Predictions of a model fitted to DFT for known or invented materials (not calculations):

## BiSb$_7$Te$_{12}$ in C2/m, no. 12, point defect $\mathrm{Al_{Te}}$
an ML model of the study of a defect (r²SCAN+rVV10, against HSE06's band edges) results
remark: further charges may be stable
E$_f$(defect) at E$_F$ = (E$_V$ + E$_C$)/2 for the most favorable chemical potentials: 1.86 eV